Surrogate-model predictions

surrogate r2SCAN+rVV10 predicts that Fd-3m Ti2C(110) on R-3m B6As(10-11) (remark: this method failed a lab check: work of separation) has a work of separation of 4.6 J/m^2.
surrogate r2SCAN+rVV10 gives Fe₂B(101) on a LaBi(100) substrate a work of separation of 1.7 J/m^2.